ML-r2SCAN gives the neutral Va_{Pd} defect in AlPd12Y3 [P4/mmm, no. 123] (at the Pd-rich extreme) a formation enthalpy of 1.01 eV.